Surrogate-model predictions

{"formula": "4H-silicon carbide", "case": "hydrogen interstitial adjacent to yttrium on the carbon site", "xc": "surrogate HSE06", "remark": "shallow levels aren't counted", "E(+2/+3) - E_VBM [eV]": 0.04}
{"formula": "monoclinic HfO2", "sg": "P21/c", "case": "Br on O's site next to S on O's site", "xc": "ML-predicted HSE06", "remark": "shallow levels aren't counted", "E(+5/+7) - E_VBM [eV]": 0.73}
{"formula": "cubic yttrium oxide", "sg": "Ia-3, cubic", "case": "strontium on the yttrium site adjacent to nitrogen on the oxygen site", "xc": "surrogate HSE06", "remark": "shallow levels aren't counted", "E(-1/+1) - E_VBM [eV]": 2.2}
{"formula": "monoclinic zirconia", "sg": "P2_1/c, monoclinic", "case": "iron interstitial adjacent to the copper interstitial", "xc": "ML-estimated HSE06", "remark": "shallow levels aren't counted", "E(+1/+2) - E_VBM [eV]": 3.39}
{"formula": "β-gallium oxide", "sg": "C2/m, monoclinic", "case": "lithium interstitial adjacent to the gallium self-interstitial", "xc": "ML-HSE06", "remark": "shallow levels aren't counted", "E(0/+2) - E_VBM [eV]": 4.13}
{"formula": "wurtzite aluminum nitride", "case": "chlorine interstitial adjacent to the carbon interstitial", "xc": "ML-estimated HSE06", "remark": "shallow levels aren't counted", "E(0/+1) - E_VBM [eV]": 3.02}
{"formula": "2H-molybdenum disulfide", "case": "vanadium interstitial adjacent to fluorine on the sulfur site", "xc": "ML-estimated HSE06", "remark": "shallow levels aren't counted", "E(+1/+2) - E_VBM [eV]": 0.4}
{"formula": "hexagonal La2O3", "sg": "P-3m1", "case": "Zn on La's site next to interstitial Na", "xc": "ML-HSE06", "remark": "shallow levels aren't counted", "E(+1/+2) - E_VBM [eV]": 0.58}